formula & symmetry & functional & remark & result \\
\hline
CoFe₂WO₆ & R3 & ML-r²SCAN+U & - & atomic volume 10.7 Å³ per atom \\
Y₂Bi₄Se₉ & P3̄c1 & ML-r²SCAN+rVV10 & - & estimated V(dE_g/dV) 0.43 eV \\
Mn₂Zn₆Ni₃W₄C₂N & Cmmm & ML-r²SCAN & - & phonon contribution to the Helmholtz free energy (T = 298 K) 1 meV/atom \\
In2SnS5 & P1 & ML-r²SCAN + SOC & - & spin-splitting strength α in the conduction band 0.0771 eV Å \\
Y₄Zn₃Cu & P4/mmm & ML-r²SCAN & - & transport spin polarization P_t -3 % \\
RaSr2Ca2F10 & I4/mmm & ML-r²SCAN & - & electron mass m* in the basal (ab) plane 0.53 m_e \\
glassy La₀.₉₁Hf₀.₀₉OxNy (N/(N+O) = 0.12) & - & ML-r²SCAN+rVV10 & a learned potential made the glass & cation coordination number (mean) 6.05 \\
Sr₃Y₅Se₈ & R3̄m & ML-r²SCAN & - & dip reflectivity R_dip 3.2 % \\
Mg(0001)/Nb₂O₅(100) interface & - & ML-r²SCAN+rVV10 & - & interfacial separation 1.24 angstrom \\
Ta₂CRh & P4/mmm & ML-r²SCAN & - & crystal density 14.5 g/cc \\
Ba₂MgPd₂ & C2/m & ML-r²SCAN & - & resistivity–mean free path product (ρλ) 31.3 ×10⁻¹⁶ Ω m² \\
Tm₆Tl₂Zn₃Si₃Te₄ & P4̄ & ML-r²SCAN+rVV10 & 4f moments left out & magnetic moment per atom 0.000 Bohr magnetons per atom \\